tetragonal HfNi4As2 (P42/mnm), (211)-oriented surface by an ML model of the study of adsorption in HSE06 (starting from r2SCAN+rVV10's structures) → HSE06 ΔE_ads(S) -2.19 eV
β-AlGaO3/β-Al0.25In0.25Ga1.5O3 on β-Ga2O3(001) by an ML model of a dielectric-dependent hybrid+SOC (remark: this method failed a lab check) → band offset CBM(β-Al0.25In0.25Ga1.5O3) − CBM(β-AlGaO3) -0.89 eV
monoclinic C2H8S8O6Nd (C2/c) by ML-r2SCAN+rVV10 → effective mass (holes) 7.1 mₑ
monoclinic ThV21Ge7C15 (C2/m) by ML-DFT (PBEsol) → bulk modulus B 215 GPa
a-Te43Se42Ta15 by ML-r2SCAN with HSE06's shift (remark: a learned potential made the glass; this method failed a lab check) → predicted Tauc gap energy ET 0.95 eV
V2B3(010)/Mg3NF3(100) contact by ML-r2SCAN+rVV10 with HSE06 band edges (remark: this method failed a lab check) → n-type SBH 1.76 eV
trigonal Sc2W3N4 (P-3m1), W–Sc antisite pair, charge: 0 by ML-r2SCAN meta-GGA → total energy change on exchanging the positions of two nearby atoms 2.20 eV
a-ZrO2-SiO2-Li2O (molar ratio 42.4:40:17.6) by ML-r2SCAN+rVV10 (remark: a learned potential made the glass) → mass density ρm 3.61 g/cm³